# Properties predicted by machine learning for known or invented materials (not simulated directly)

ML-r²SCAN+rVV10 run on two-layer Ta3SeI7 slab (remark: this method failed a lab check) finished: work of adhesion (W_ad) = 0.264 J m-2
ML-r²SCAN+D3 run on amorphous As42Ga18Te40 (remark: a learned potential made the glass) finished: per-atom formation energy = -0.05 eV/atom
ML-r²SCAN and r²SCAN+rVV10 run on C10H10N5O6V in P21/c finished: ε_s = 5.10
ML-r²SCAN run on Ba7Y6Mn2GaAu3 in P1, #1, (11-1) surface plane finished: work function φ = 2.43 eV